These calculated values have been blurred a little, so none is exact.

As for a (10-13) grain boundary in Ru with C for its roomy atom, the segregation energy per defect with approximate r2SCAN (VASP, on a learned potential's structure, cutoff ev: 450, mesh ang: 32, semicore: True) comes out at about 1.29 eV.
Applied to the boron dopant occupying void site 1, next to 2 Pt, in the amorphous Pt0.50Si0.50 layer of a contact to silicon (sample 3), approximate HSE06 + spin-orbit coupling gives the segregation energy from the bulk as about 0.37 eV.
If approximate r²SCAN is used for a missing S atom next to the H interstitial in tungstenite (tungsten(IV) sulfide) (P63/mmc), the resulting transition level above valence band (+1/0) is about 0.12 eV.
The approximate r²SCAN lowest energy found relative to the nearest pair (charge 0, 4.52 Å apart) for Mg on Hf's site next to a vacancy of O in monoclinic HfO2 (P21/c) is 1.1 eV.
